Surrogate-model predictions

At the ML-estimated HSE06 hybrid DFT level, the gallium-iodine pair (GaAl–IO) in α-aluminum oxide (R-3c, no. 167) shows a binding energy (positive if they attract) (between neutral defects) of 1.13 eV. At the ML-HSE06 hybrid DFT level, Se on O's site next to interstitial Cr in HfO2 (Pca21) shows a binding energy (positive if they attract) (between neutral defects) of 0.59 eV. According to ML-estimated HSE06 hybrid DFT, the chlorine-tellurium pair (ClC–TeC) in 4H-silicon carbide has a binding energy (positive if they attract) (Fermi level at the valence band's top) of -2.17 eV.